Rough figures, taken from calculations and perturbed at random.

Turning to Cu as an interstitial at the interface of In0.25Ga0.75N on GaN(0001) (0.95×10¹⁴ per cm²), the approximate DFT (r2SCAN) segregation energy from bulk GaN amounts to about -0.38 eV.
The work of separation that approximate r²SCAN+rVV10 assigns to P-6m2 ZrTe(11-20) on P3121 Te(10-10) (remark: this method failed a lab check: work of separation) is 0.9 J/m².
For substitutional Sn on the Al or Ga site at the AlN/GaN(0001) heterointerface (2D concentration of 0.71×10¹⁴ atoms per cm²), approximate DFT (r2SCAN) gives the segregation energy from bulk GaN as about 0.26 eV.
According to approximate HSE06 with spin–orbit coupling, the ΔEc (Ge relative to GaAs0.4375P0.5625) for GaAs0.4375P0.5625/Ge on Ge(110) (remark: this method failed a lab check: barrier for electrons) equals about -0.25 eV.
Approximate HSE06 with spin–orbit coupling | In0.25Ga0.75N/GaN on GaN(10−10) | ΔEc (GaN relative to In0.25Ga0.75N) | 0.50 eV
